Values estimated by a neural network for materials that may not exist:

Formula, Space group, System, Theory, Ionization potential (IP) [eV]
Y3NbO7, C222_1, "(111)-oriented surface, from the bulk band edges", ML-DFT (r2SCAN), 6.4
Rb2SnS2Br2, P2_1/c, "(021)-oriented surface, from the bulk band edges", ML-hybrid DFT (HSE06), 6.1
YPdRuO5, C2/c, "(100)-oriented surface, from the bulk band edges", ML-DFT (r2SCAN), 5.1
LiCdAs, P6_3mc, "(10-10)-oriented surface, from the bulk band edges", ML-DFT (r2SCAN), 3.5
ordered Rb0.5K0.5Fe2S3, Amm2, "(111)-oriented surface, from the bulk band edges", ML-hybrid DFT (HSE06), 5.8
Be3Zn3P4, Pmm2, "(010)-oriented surface, from the bulk band edges", ML-DFT (r2SCAN), 4.8
BaCu2S2, Pnma, "(101) surface, from the bulk band edges", ML-hybrid DFT (HSE06), 4.1
Pt2CdO2Cl2, C2/m, "(20-3) surface, from the bulk band edges", ML-r2SCAN+rVV10, 6.0
C16H12IrN2O4, P-1, "(010)-oriented surface, from the bulk band edges", ML-r2SCAN+rVV10, 4.8
Y3VO7, C2221, "(011) surface, from the bulk band edges", ML-DFT (r2SCAN), 6.4
ZnCoP2O7, P-1, "(112)-oriented surface, from the bulk band edges", ML-hybrid DFT (HSE06), 8.5
CrHf2O6, P-1, "(111) surface, from the bulk band edges", ML-hybrid DFT (HSE06), 7.6